Rough figures, taken from calculations and perturbed at random

approximate HSE06 gives the first-neighbour pair formed by a single Al atom replacing Sc and one Al atom in place of a host Sc atom in cubic Sc2O3 (Ia-3) a binding energy (attraction positive) for Al_Sc(0) + Al_Sc(0) → Al_Sc–Al_Sc(0) of 0.07 eV. approximate HSE06 predicts that a complex of substitutional Al on the Hf sublattice and substitutional N on the O sublattice in m-HfO2 has a binding energy in the neutral charge state of 2 eV. approximate HSE06 gives a complex of W occupying one In site and the Sn_In substitutional defect at nearest-neighbour separation in InGaZnO4 (P2/m) (an ordered alloy) (remark: Sn_In–W_In(+4) may not be converged; W_In(+3) may not be converged) a binding energy for Sn_In(+1) + W_In(+3) → Sn_In–W_In(+4) of -0.47 eV. approximate HSE06 gives the Re_Mo substitutional defect next to an empty S lattice site in molybdenite (MoS2) (P63/mmc) a position of the 0/-1 level above the VBM of 1.02 eV. approximate r2SCAN predicts that mobile interstitial Co carrying total charge 0 in wurtzite AlN (unpaired electrons: 1) (remark: The lowest form's or the saddle's largest moves, in the smaller cell and then in HSE06, add up to over 0.8 Å, so HSE06's value is less sure) has an energy barrier for diffusion (excluding formation) (within the (0 0 1) plane) of 0.54 eV. approximate HSE06 gives the Mg_Ti substitutional defect and the F-on-O substitution on neighbouring sites in tetragonal SrTiO3 (remark: sensitive to the host's soft mode; the perfect host can distort, which the reference lacks) a reaction energy gain for F_O(+1) + Mg_Ti(-2) → F_O–Mg_Ti(-1) of 0.11 eV. approximate r2SCAN gives S on interstitial sites [-2] in Al2O3 (R-3c) (corundum) a hopping barrier for long-range diffusion (in all three dimensions) of 2.25 eV. approximate r2SCAN predicts that the B interstitial in Ag (Fm-3m) (fcc) has a rate-limiting migration barrier (in all three dimensions) of 0.55 eV. approximate HSE06 gives a vacant Si site beside a C atom occupying a Si site in alpha-quartz SiO2 (P3221) (remark: C_Si–v_Si(0) may not be converged; C_Si–v_Si can rearrange into a lower defect) a complex binding energy, C_Si(0) + v_Si(0) → C_Si–v_Si(0) of 0.58 eV. approximate HSE06 predicts that Hf on the La site paired with a Hf_La substitution in hexagonal La2O3 has a binding energy of the complex formed via Hf_La(+1) + Hf_La(+1) → Hf_La–Hf_La(+2) of 0.57 eV. approximate HSE06 gives a N vacancy beside F replacing an O atom in orthorhombic Si2N2O (remark: F_O–v_N can rearrange into a lower defect; at or just beyond a band edge in HSE06) a ε(-2/-3) − E_V of 6.53 eV. approximate HSE06 gives a complex of fluorine at an oxygen site and zirconium on the yttrium site in bixbyite Y2O3 a binding energy (positive if they attract) (F_O(-1) + Zr_Y(-1) → F_O–Zr_Y(-2)) of 0.05 eV. approximate HSE06 predicts that a single In atom replacing Si in the first coordination shell of the H interstitial in silicon has a pair binding energy at total charge 0 of 1.04 eV. approximate HSE06 predicts that a complex of an interstitial F atom and Sr substituting for Zr at nearest-neighbour separation in monoclinic ZrO2 (remark: Sr_Zr–F_i(0) can rearrange into a lower defect; the host may rearrange around Sr_Zr–F_i(0); Sr_Zr–F_i can rearrange into a lower defect; the host may rearrange around Sr_Zr(0); the host may rearrange around F_i(0); F_i can rearrange into a lower defect) has a binding energy of the neutral pair of 1.38 eV. approximate HSE06 predicts that the Mg_C-P_C pair in diamond has a binding energy (positive if they attract) (Mg_C(-2) + P_C(+1) → Mg_C–P_C(-1)) of 1.05 eV. approximate HSE06 gives the P_Si-Y_Hf complex in hafnon, HfSiO4 an association energy for P_Si(+1) + Y_Hf(-1) → P_Si–Y_Hf(0) of 0.68 eV. approximate HSE06 predicts that the H interstitial with the Mn-on-Ga substitution as its nearest neighbour in α-GaN has a complex binding energy for total charge +1 of 0.79 eV. approximate HSE06 predicts that the nearest-neighbour pair of As substituting for Ga and a single N atom replacing As in zinc-blende GaAs (remark: at or just beyond a band edge in HSE06) has a +1/0 transition level relative to the CBM (downward) of 1.54 eV. approximate HSE06 gives the 1NN complex of a single C atom replacing Ge with N substituting for Ge in Ge-I a binding energy of the pair in charge state -3 of 0.71 eV. approximate HSE06 gives the F_O-H_i complex in zircon, ZrSiO4 a thermodynamic charge transition level (+2/0) from the valence band of 4.15 eV. approximate HSE06 gives Hf substituting for Ga beside C on the O site in β-Ga2O3 (remark: the host may rearrange around C_O–Hf_Ga(+2)) a pair binding energy at total charge +2 of -0.32 eV. approximate HSE06 gives P interstitial [-1] in 4H-SiC a migration enthalpy (within the (0 0 1) plane) of 1.74 eV. approximate HSE06 gives carbon in place of one boron atom next to carbon replacing a boron atom in bulk hexagonal BN a E_C − ε(0/-1) of 0.68 eV. approximate HSE06 gives a complex of P replacing an In atom and a V_In vacancy in zinc-blende InP (remark: P_In–v_In can rearrange into a lower defect; v_In can rearrange into a lower defect) a binding energy (positive if they attract) (P_In(+2) + v_In(-3) → P_In–v_In(-1)) of 2.41 eV. approximate HSE06 gives Al at a site normally held by In adjacent to a single Zn atom replacing In in cubic In2O3 a binding energy (positive if they attract) (Fermi level at the conduction band's bottom) of -0.06 eV. approximate HSE06 gives the O monovacancy directly beside a single F atom replacing O in rutile (TiO2) (remark: sensitive to the host's soft mode; F_O–v_O(+3) may not be converged) a +3/+1 level, VBM-referenced of 3.03 eV. approximate r2SCAN predicts that vacancy-mediated B diffusion in YOF (R-3m) (rhombohedral, on Y's site, paired with a vacancy of Y, charge -3) (remark: The lowest form's or the saddle's largest moves, in the smaller cell and then in HSE06, add up to over 0.8 Å, so HSE06's value is less sure) has a diffusion barrier (within the (0 0 1) plane) of 2.16 eV. approximate HSE06 gives the nearest-neighbour configuration of the Ti-on-Si substitution and a vacancy on the N sublattice in beta-Si3N4 a binding energy of the pair in charge state -1 of 2.3 eV. approximate HSE06 predicts that the N_O-V_O complex in rhombohedral LaAlO3 has a E_B (neutral) of 2.37 eV. approximate HSE06 predicts that an empty O lattice site paired with F at a site normally held by O at nearest-neighbour distance in litharge-type SnO has a binding energy (positive if they attract) (F_O(+1) + v_O(+2) → F_O–v_O(+3)) of -0.03 eV. approximate HSE06 gives the Zn_Sn-V_O pair in cassiterite (SnO2) a fixed-charge binding energy for Zn_Sn(-1) + v_O(+2) → Zn_Sn–v_O(+1) of 2.24 eV. approximate r2SCAN gives the +2 state of Be(i) in InGaAs2 (ordered zinc-blende) a migration barrier (within the (0 0 1) plane) of 0.89 eV.